Estimated by a model fitted to DFT

CoPt(100) (P4/mmm)/GeSe(001) (Pnma) stack / ML-estimated r²SCAN+rVV10 (remark: this method failed a lab check: work of separation) / work of separation 2.5 J/m²
ZrTe(10-10) (P-6m2)/TaN(10-10) (P-6m2) stack / ML-estimated r²SCAN+rVV10 / work of separation 0.4 J/m²